Surrogate-model predictions

With ML-estimated r2SCAN+rVV10, we obtain for tetragonal SnO(001) on top of cubic ScAuSn(110) a work of interfacial separation of 0.84 J/m2.

Calculations on La(111) bonded to LaGaO3(100) with ML-estimated r2SCAN+rVV10 (remark: this method failed a lab check: a work of adhesion's change between two substrates) yield a work of separation (WoS) of 2.45 J/m2.

With ML-estimated r2SCAN+rVV10, we obtain for C2/m Nb2Se(100) on I4/mcm Ta2B(101) a work of interfacial separation of 2.97 J/m2.

With ML-estimated r2SCAN+rVV10, we obtain for monoclinic NbSb2(001) on top of tetragonal TlInSe2(100) (remark: this method failed a lab check: work of separation) a work of interfacial separation of 1.26 J/m2.

With ML-estimated r2SCAN+rVV10, we obtain for Bi(0001) bonded to WSi2(001) (remark: this method has passed no lab check, and failed one on pairs that react) a work of separation (WoS) of 1.03 J/m2.

With ML-estimated r2SCAN+rVV10, we obtain for α-Tl(0001) on top of trigonal TiSe2(0001) a work of interfacial separation of 0.68 J/m2.

Calculations on MAX-phase V2GaC(0001) on top of hexagonal TiSe(10-10) with ML-estimated r2SCAN+rVV10 yield a work of interfacial separation of 3.11 J/m2.

With ML-estimated r2SCAN+rVV10, we obtain for Zr(0001) on MoSi2(001) (molybdenum disilicide structure) (remark: this method has passed no lab check, and failed one on pairs that react) a work of separation (WoS) of 4.22 J/m2.

With ML-estimated r2SCAN+rVV10, we obtain for body-centered cubic Nb(110) on top of cubic HgF2(110) (remark: this method failed a lab check: work of separation) a work of interfacial separation of 4.76 J/m2.

With ML-estimated r2SCAN+rVV10, we obtain for AlB2-type YbSi2(11-20) on top of C54 RuAl2(001) (remark: this method failed a lab check: work of separation) a work of interfacial separation of 2.44 J/m2.

With ML-estimated r2SCAN+rVV10, we obtain for tetragonal Zr2Si(101) on top of orthorhombic Ta5B6(010) a work of interfacial separation of 4.16 J/m2.

With ML-estimated r2SCAN+rVV10, we obtain for orthorhombic NiGe(001) on top of face-centered cubic Th(100) a work of interfacial separation of 3.33 J/m2.

With ML-estimated r2SCAN+rVV10, we obtain for Sn(100) bonded to Y-terminated YB2(11−21) (remark: this method has passed no lab check, and failed one on pairs that react) a work of separation (WoS) of 1.86 J/m2.

Calculations on antifluorite Na2O(111) on top of trigonal SnSe2(0001) with ML-estimated r2SCAN+rVV10 yield a work of interfacial separation of 0.45 J/m2.

Calculations on tetragonal Cu2ZnGeSe4(001) on top of B3 BeTe(100) with ML-estimated r2SCAN+rVV10 yield a work of interfacial separation of 0.97 J/m2.

With ML-estimated r2SCAN+rVV10, we obtain for Cmc21 K2S3(110) on P63/mmc GaS(0001) a work of interfacial separation of 0.23 J/m2.

With ML-estimated r2SCAN+rVV10, we obtain for tetragonal Fe2B(001) on top of cubic FeRh(111) a work of interfacial separation of 4.61 J/m2.

With ML-estimated r2SCAN+rVV10, we obtain for tetragonal CuAu(101) on top of L12 ThRh3(100) a work of interfacial separation of 3.33 J/m2.

With ML-estimated r2SCAN+rVV10, we obtain for orthorhombic CuSe2(101) on top of hexagonal Cd(0001) a work of interfacial separation of 0.75 J/m2.

Calculations on face-centered cubic Pt(100) on top of tetragonal AgInSe2(103) with ML-estimated r2SCAN+rVV10 (remark: this method failed a lab check: work of separation) yield a work of interfacial separation of 2.31 J/m2.

Calculations on R32 Ni3Se2(10-11) on Pnma TiB(001) with ML-estimated r2SCAN+rVV10 yield a work of interfacial separation of 3.02 J/m2.

With ML-estimated r2SCAN+rVV10, we obtain for Im-3m Mo(100) on P42/n Nb3Si(100) a work of interfacial separation of 4.73 J/m2.

Calculations on Cmcm LaRh(001) on P-43m Cu3NbSe4(110) with ML-estimated r2SCAN+rVV10 (remark: this method failed a lab check: work of separation) yield a work of interfacial separation of 1.88 J/m2.

Calculations on orthorhombic ScGe(001) on top of tetragonal Ta5Si3(110) with ML-estimated r2SCAN+rVV10 yield a work of interfacial separation of 3.07 J/m2.

With ML-estimated r2SCAN+rVV10, we obtain for I4/mcm CoSn2(101) on P63/mmc MnBi(10-10) a work of interfacial separation of 1.26 J/m2.

With ML-estimated r2SCAN+rVV10, we obtain for tetragonal V3B2(100) on top of orthorhombic Cu2SnTe3(010) a work of interfacial separation of 2.41 J/m2.

With ML-estimated r2SCAN+rVV10, we obtain for tetragonal Zr2Si(211) on top of hexagonal YSi2(10-11) a work of interfacial separation of 2.58 J/m2.

With ML-estimated r2SCAN+rVV10, we obtain for trigonal Ge2As2Te5(0001) on top of tetragonal La2O2Te(101) a work of interfacial separation of 0.43 J/m2.

With ML-estimated r2SCAN+rVV10, we obtain for Pm-3m TmAu(110) on P-3m1 TiSe2(0001) a work of interfacial separation of 1.7 J/m2.

Calculations on hexagonal NaO(0001) on top of 6H SiC(0001)A with ML-estimated r2SCAN+rVV10 yield a work of interfacial separation of 2.02 J/m2.

With ML-estimated r2SCAN+rVV10, we obtain for Fm-3m TiC(100) on F-43m InP(110) (remark: this method failed a lab check: work of separation) a work of interfacial separation of 1.04 J/m2.

With ML-estimated r2SCAN+rVV10, we obtain for trigonal IrGe4(0001) on top of trigonal BaMg2Sb2(0001) (remark: this method failed a lab check: work of separation) a work of interfacial separation of 1.14 J/m2.